Estimates, from a fitted model

# ML-estimated band-gap energy [electronvolts]; ML-estimated Debye temperature [kelvin]
RbAs₄BrO₆, 3.65, 232
Mg0.92Zn0.08O, 7.02, 868
CsCd4Ga5Se12, 2.28, 193
NaGe₂P₃, 1.76, 308
SrS0.97Se0.03, 4.23, 322
Rb₂GeI₄Cl₂, 1.59, 117
PtSnTe, 0.18, 260
Ge₀.₃Zn₀.₇Se, 1.93, 239
Sr0.75Ca0.25AgSb, 0.61, 221
Sb₁.₉₈Ni₀.₀₂S₃, 1.67, 215
FeLiPSe₄, 1.50, 201
H₃La₀.₉₉Ce₀.₀₁P₂O₈, 7.77, 426
Ge0.99Fe0.01O2, 4.51, 527
NaCl0.4F0.6, 8.82, 396
ONi(CN)₄, 4.11, 255
BeSiAs₂, 1.70, 457
Be2As, 1.22, 504
KFeGe₂O₆, 2.76, 418
Cd₂S₄Sn, 2.17, 225
Cs₂VAgSe₄, 1.41, 133
SrEuSiS₄, 2.47, 270
Sb₁.₉₈Ni₀.₀₂Te₃, 0.26, 161
HfS₀.₀₅N₀.₉₅Cl₀.₇, 3.13, 285
Cs₄Ag₂CuSi₂O₈, 2.45, 217
Ca₄V₂(Se₂O₇)₃, 3.07, 343
HgCl₂.₉₄S₀.₀₆, 3.28, 124
Sr2Mn5GeP6, 0.70, 349
B₀.₆Bi₂.₄ClO₄, 2.91, 227
Ag₂HgCl₄, 3.12, 108
BaPr2Se4, 2.13, 219
BaIn₄Se₇, 2.08, 185
Cd0.38Hg0.62Te, 0.31, 142